Approximate values from a learned model for possibly hypothetical materials (not simulated directly):

We ran ML-r2SCAN on the (30-31) surface of ThCu3 (P63/mmc) and found that its work function φ is 3.51 eV.